Estimated by a model fitted to DFT

Y(0001) on Hf-ended SrHfO3(101) (orthorhombic perovskite structure) / ML-predicted r2SCAN+rVV10 (remark: this method failed a lab check: a work of adhesion's change between two substrates) / work of separation: 1.79 J/m^2
Fm-3m Al(100) on Pm-3m TiIr3(110) / ML-predicted r2SCAN+rVV10 / work of separation: 5.43 J/m^2
Fm-3m Al(100) on Fm-3m DyH2(111) / ML-predicted r2SCAN+rVV10 / work of separation: 1.44 J/m^2
film of Co₂Si (001) on Ta₃Al₂C (110) / ML-predicted r2SCAN+rVV10 / work of separation: 4.98 J/m^2
film of LaPt₂ (110) on TiB (101) / ML-predicted r2SCAN+rVV10 / work of separation: 3.7 J/m^2
film of VRh₃ (110) on Pd (100) / ML-predicted r2SCAN+rVV10 / work of separation: 4.91 J/m^2
film of Ni₂Ge (100) on TaSb₂ (20-1) / ML-predicted r2SCAN+rVV10 / work of separation: 2.02 J/m^2
film of Ta₅Si₃ (110) on Pd₃Sn (110) / ML-predicted r2SCAN+rVV10 / work of separation: 3.95 J/m^2